ML estimates.

Within ML-DFT-HSE06, Y4Nb2Ag3HS12 (P-31m) is found to have an estimated band gap of 1.28 eV. Hg5Pd3Te (#62) was studied in ML-DFT-HSE06, where its estimated band gap equals 0.00 eV. Within an ML model of an optimally tuned hybrid with spin-orbit coupling, ZnSnTe2 (#122) is found to have an estimated band gap of 1.01 eV. NaCsS (#129) was studied in ML-DFT-HSE06, where its estimated band gap equals 3.54 eV. Within ML-DFT-HSE06, SrY2Te4 (Pnma) is found to have an estimated band gap of 1.44 eV. Within ML-DFT-HSE06, BeK2Cl4 (#121) is found to have an estimated band gap of 7.00 eV. Within ML-DFT-HSE06, Li3NbS4 (I-43m) is found to have an estimated band gap of 2.21 eV. Within ML-PBE0, KTlSrPbF6 (Cmcm) is found to have an estimated band gap of 5.80 eV. Within ML-DFT-HSE06, Co2SrO4 (#59) is found to have an estimated band gap of 3.88 eV. Within ML-DFT-HSE06, Ag2CdTiS4 (Pmn21) is found to have an estimated band gap of 2.09 eV. ZnPtPd (#6) was studied in ML-DFT-HSE06, where its estimated band gap equals 0.00 eV. Al2Mg2Te2S3 (#164) was studied in ML-DFT-HSE06, where its estimated band gap equals 2.89 eV. Hf4Sb4PoTe (#13) was studied in ML-HSEsol, where its estimated band gap equals 0.00 eV. YIrAl4Ge2 (R-3m) was studied in ML-DFT-HSE06, where its estimated band gap equals 0.00 eV. Mn4Zn5O9 (#36) was studied in ML-DD-r²SCANH with spin-orbit coupling, where its estimated band gap equals 2.62 eV. Rh4Ga3Al9O24 (#11) was studied in ML-DFT-HSE06, where its estimated band gap equals 3.67 eV.